Machine-learning estimates:

When Mg4Ir2InSi [P-6m2] is calculated with ML-r2SCAN meta-GGA, the modulus of elasticity in shear is 49.0 GPa. We ran ML-r²SCAN+rVV10 on Im-3m Na(110) on R-3m LiRhO2(10-14) (remark: this method failed a lab check) and found that its work of separation is 1.17 J/m².